Surrogate-model predictions

{"formula": "Os(0001)/HfSi₂(101) stack", "xc": "ML-estimated r²SCAN+rVV10", "remark": "this method has passed no lab check, and failed one on pairs that react", "W_sep [J m-2]": 4}
{"formula": "Sn(110) (I4₁/amd)/InAs(110) (F-43m)", "xc": "ML-estimated r²SCAN+rVV10", "remark": "this method failed a lab check: work of separation", "W_sep [J m-2]": 0.9}
{"formula": "Sr₃Ti₂O₇(001) (I4/mmm)/AlP(100) (F-43m)", "xc": "ML-estimated r²SCAN+rVV10", "W_sep [J m-2]": 1.7}
{"formula": "ScSe(100) (Fm-3m)/VB₂(10-12) (P6/mmm)", "xc": "ML-estimated r²SCAN+rVV10", "W_sep [J m-2]": 2.2}
{"formula": "P63/mmc Hf(0001) on I41/amd SrCu2O2(100)", "xc": "ML-estimated r²SCAN+rVV10", "remark": "this method failed a lab check: work of separation", "W_sep [J m-2]": 2.5}
{"formula": "TiRe(100) (Pm-3m)/Ni₃P(110) (I-4)", "xc": "ML-estimated r²SCAN+rVV10", "W_sep [J m-2]": 4.9}
{"formula": "Fm-3m SnTe(100) on P-421m BaSe3(001)", "xc": "ML-estimated r²SCAN+rVV10", "W_sep [J m-2]": 0.3}
{"formula": "HfSe₂(0001) (P-3m1)/Zr₃GeO₈(001) (I-42m)", "xc": "ML-estimated r²SCAN+rVV10", "W_sep [J m-2]": 0.2}
{"formula": "PrMg(111) (Pm-3m)/TaO₂(100) (P4₂/mnm)", "xc": "ML-estimated r²SCAN+rVV10", "W_sep [J m-2]": 2.7}
{"formula": "Fm-3m TaN(100) on Fm-3m GeTe(100)", "xc": "ML-estimated r²SCAN+rVV10", "remark": "this method failed a lab check: work of separation", "W_sep [J m-2]": 1.8}
{"formula": "Ni(100) (Fm-3m)/PtP₂(110) (Pa-3)", "xc": "ML-estimated r²SCAN+rVV10", "remark": "this method failed a lab check: work of separation", "W_sep [J m-2]": 3.8}
{"formula": "YF₃(101) (Pnma)/CaMg₂As₂(10-11) (P-3m1)", "xc": "ML-estimated r²SCAN+rVV10", "W_sep [J m-2]": 0.6}
{"formula": "Pnma TiB(101) on P63/mmc Zr2InN(0001)", "xc": "ML-estimated r²SCAN+rVV10", "W_sep [J m-2]": 4.2}
{"formula": "P6/mmm ScB2(10-11) on F-43m AlSb(111)A", "xc": "ML-estimated r²SCAN+rVV10", "remark": "this method failed a lab check: work of separation", "W_sep [J m-2]": 1.7}
{"formula": "Fm-3m ThSe(100) on P63/mmc InSe(0001)", "xc": "ML-estimated r²SCAN+rVV10", "remark": "this method failed a lab check: work of separation", "W_sep [J m-2]": 0.5}
{"formula": "NiSb(10-10) (P6₃/mmc)/In(101) (I4/mmm)", "xc": "ML-estimated r²SCAN+rVV10", "W_sep [J m-2]": 1.3}
{"formula": "Fe₃Al₂Si₄(001) (Cmcm)/Tm(0001) (P6₃/mmc)", "xc": "ML-estimated r²SCAN+rVV10", "W_sep [J m-2]": 3.8}
{"formula": "TiTc(110) (Pm-3m)/Ir(100) (Fm-3m)", "xc": "ML-estimated r²SCAN+rVV10", "W_sep [J m-2]": 6.2}
{"formula": "CuBSe₂(110) (I-42d)/BiOF(001) (P4/nmm)", "xc": "ML-estimated r²SCAN+rVV10", "W_sep [J m-2]": 0.4}
{"formula": "I-42d CdSnAs2(110) on Fm-3m CaO(100)", "xc": "ML-estimated r²SCAN+rVV10", "W_sep [J m-2]": 0.4}
{"formula": "C(111) (Fd-3m)/MgI₂(01-11) (P-3m1)", "xc": "ML-estimated r²SCAN+rVV10", "W_sep [J m-2]": 0.7}
{"formula": "ZrC(100) (Fm-3m)/TaTe₄(100) (P4/mcc)", "xc": "ML-estimated r²SCAN+rVV10", "W_sep [J m-2]": 0.8}
{"formula": "PrCd(100) (Pm-3m)/CoSn(10-10) (P6/mmm)", "xc": "ML-estimated r²SCAN+rVV10", "W_sep [J m-2]": 3.1}
{"formula": "Zr₅Si₃(10-10) (P6₃/mcm)/KPrTe₂(10-14) (R-3m)", "xc": "ML-estimated r²SCAN+rVV10", "remark": "this method failed a lab check: work of separation", "W_sep [J m-2]": 1.4}